compound & space group & method & estimated absorption onset relative to the band gap [eV] \\
\hline
Cr2(SO4)3 & P21/c & ML-r2SCAN shifted to the HSE06 gap & 0.079 \\
C6H8CoO4 & P2/c & ML-r2SCAN+rVV10 shifted to the HSE06 gap & 0.071 \\
Ca2BaS3 & P21/m, #11 & ML-r2SCAN shifted to the HSE06 gap + SOC & 0.523 \\
Ga9Zr4Y3O27 & Cmm2, #35 & ML-r2SCAN shifted to the HSE06 gap & 0.130 \\
SnCa2K4P4 & Cc, #9 & ML-r2SCAN+rVV10 shifted to the HSE06 gap & 0.137 \\
KMgBr2F & P21/m & ML-r2SCAN+rVV10 shifted to the HSE06 gap & 0.109 \\
C9H21Bi & Pc, #7 & ML-r2SCAN shifted to the HSE06 gap & 0.066 \\
AlBa2YO6 & R3, #146 & ML-r2SCAN+U shifted to the HSE06 gap & 0.137 \\
BaAl2SnO6 & C2/c & ML-r2SCAN+rVV10 shifted to the HSE06 gap & 0.387 \\
AlFeLiH6 & P312, #149 & ML-r2SCAN shifted to the HSE06 gap & 0.451 \\
AgY2LiTe4 & P2/m, #10 & ML-r2SCAN+rVV10 shifted to the HSE06 gap & 0.897 \\
Hf4Gd4BO15 & C2/m, #12 & ML-r2SCAN shifted to the HSE06 gap & 0.114 \\